Estimates, from a fitted model

# ML-estimated bulk modulus [GPa]; ML-estimated volume per atom V₀ [Å³]; ML-estimated shear modulus [gigapascals]
KNaO [I4/mmm, no. 139] is 40 17.2 19.8
SrAsRh is 79 23 28.7
MgH2SeO5 [C2/c, no. 15] is 48 10.6 31.3
BaPO3 is 57 16.6 28.3
Fe0.31Cu0.69Al2O4 is 200 9.6 92
Rb0.03K2.97P is 16 36 6.8
Ti(CoS2)2 is 80 15.8 48.9
Ir4Al13 is 150 15.3 75
ZrMnSi [P-62m, no. 189] is 140 15.7 95
Ca2K3TaS6 is 31 26 17.4
Ca5Si2.95Ge0.05 is 46 27 29.1
HfMo is 160 18.5 54
Co4Ta1.96P0.04O9 [P-3c1, no. 165] is 170 10.9 62
Al0.8Co6.2568Fe0.0632W0.88 is 210 11.5 101
Hf3N is 160 17.2 79
PtH is 210 8.8 51
NdGa10Fe2 is 100 16.7 51
Mn2AuC is 140 12.8 60
BeTeO4 is 90 11.2 67
ZnN2O6 is 27 12.0 11.4
Fe2Pb2O7 is 180 11.7 69
Ca3.92Ba0.08Si2O9H2 is 80 12.1 44.5
Na2VSiO5 is 80 11.9 46.7
CoFeReIr is 280 12.8 143
DyGe6La3Ni8 is 110 17.1 47.1
RbCaScO3 is 90 15.1 55
Al2Cr3C is 160 11.7 83
CeTlB5CO12 is 67 11.9 34.8
MnOF [P21/m, no. 11] is 90 11.1 46.0
Rh(FeSb3)4 is 100 22 64
La0.5Er0.5 is 37 33 19.6
RuN2 is 340 8.6 210